The following values are all machine-learning estimates of the named functional's results, rather than calculations or measurements. Some random noise has been added.

Evaluating the incremental binding energy (separate cluster and interstitial minus the combined complex, all neutral) for the complex formed when the Zr_i defect joins a vacancy decorated with three Si on adjacent substitutional sites in diamond-cubic germanium (Fd-3m, cubic) with surrogate DFT-HSE06 gives 3.1 eV.
The interfacial work of separation that surrogate r2SCAN+rVV10 assigns to the ruthenium aluminide (110)-on-lanthanum aluminate (10-14) (rhombohedral perovskite structure) interface carrying 2.5 aluminum atoms per square nanometre (remark: this method failed a lab check: a work of adhesion's change between two substrates) is about 1.4 J m-2.
According to surrogate DFT-r2SCAN, the work of separation after relaxation for the tungsten(110)/silica(0001) (quartz structure) interface with chlorine at a dose of 3.6e14 cm^-2 (remark: not checked against measurements) equals 0.1 J m-2.
The pair binding energy (positive = bound) for neutral pair from neutral constituents that surrogate DFT-HSE06 assigns to interstitial B next to interstitial H in alpha-quartz GeO2 (P3121) is 1.8 eV.
